Estimates from a network trained on simulations (not calculations).

Task: estimate the ML-GGA-PBEsol result for Mg1 N1 Y3 [Cmcm, orthorhombic].
Answer: calculated density 4.44 g/cm3

Task: estimate the ML-r2SCAN meta-GGA result for La4 Sn3 [I-43d, cubic].
Answer: bulk modulus of elasticity 49 GPa

Q: What does ML-r2SCAN+rVV10 shifted to the HSE06 gap give for Ba1 Ce1 Cs2 Se4 [P2/m, monoclinic]?
A: The birefringence in the long-wavelength limit is 0.191.

Q: What does ML-r2SCAN meta-GGA give for Al1 Na3 S3 [P21/c, monoclinic]?
A: The zero-point vibrational energy (ZPVE) is 37.9 meV atom⁻¹.